Al₀.₅₆₂₅In₀.₄₃₇₅As/AlSb₀.₂₅As₀.₇₅ interface (substrate: Si₀.₃₄₃₇₅Ge₀.₆₂₅Sn₀.₀₃₁₂₅(001)); ML-HSE06 with spin–orbit coupling (remark: this method failed a lab check); valence band step from the second layer to the first layer: -0.1 eV